Estimates, from a fitted model

For each compound: ML-estimated average atomic volume [Å^3]; ML-estimated θ_D [kelvin]; ML-estimated total thermal conductivity [W/m·K]; ML-estimated highest optical phonon frequency [cm⁻¹]
Li<sub>2</sub>Si<sub>2</sub>S<sub>5</sub> | 20.9, 333, 2.7, 630
Lu<sub>2</sub>B<sub>6</sub>N<sub>3</sub> | 9.47, 603, 21, 1300
PRb<sub>3</sub>S<sub>11</sub>Ta<sub>2</sub> | 26.4, 183, 0.8, 590
strontium lanthanum lutetium oxide Sr<sub>2</sub>LaLuO<sub>6</sub> | 15.62, 366, 2.0, 670
C<sub>15</sub>H<sub>4</sub>Zn<sub>2</sub>O<sub>6</sub>S<sub>2</sub> | 12.39, 288, 2.3, 3200
KSrAs | 33.7, 220, 1.5, 160
AgH<sub>8</sub>V<sub>3</sub>NCl<sub>2</sub> | 10.68, 322, 1.5, 2200
K3ZnBr5 | 32.9, 150, 0.73, 210
Cd<sub>3</sub>SSe<sub>2</sub> | 27.0, 192, 4.9, 270
K2CuBr4H4O2 | 19.22, 184, 1.0, 2200
strontium gold fluoride SrAu<sub>2</sub>F<sub>8</sub> | 16.14, 165, 1.0, 620
Se<sub>2</sub>AgGe<sub>2</sub>O<sub>12</sub> | 13.97, 307, 3.8, 1000
Cd<sub>7</sub>P<sub>10</sub>F<sub>8</sub>O<sub>18</sub> | 14.44, 286, 1.7, 1000
CaAl2Ge2O8 | 13.59, 456, 2.9, 950
HoO3Rh | 11.29, 419, 4.6, 650
HAuSe<sub>2</sub>O<sub>8</sub> | 13.79, 213, 2.6, 1600
zirconium manganese fluoride Zr<sub>6</sub>MnF<sub>14</sub> | 13.64, 356, 2.8, 550
samarium europium oxide Sm<sub>1.97</sub>Eu<sub>0.03</sub>O<sub>3</sub> | 15.63, 372, 3.0, 570
V3AgCuH6C5O | 9.65, 408, 2.6, 2500
Ca<sub>4</sub>CCl<sub>4</sub> | 24.5, 358, 2.3, 460
MnI6C6Cl2N4 | 27.3, 139, 1.5, 1800
calcium silver antimonide CaAgSb<sub>2</sub> | 25.7, 227, 18, 180
K2RbScV2O8 (P-3m1) | 16.01, 376, 2.0, 940
Bi<sub>3</sub>ClO<sub>13</sub>Y<sub>7</sub> (#29) | 15.57, 342, 1.6, 650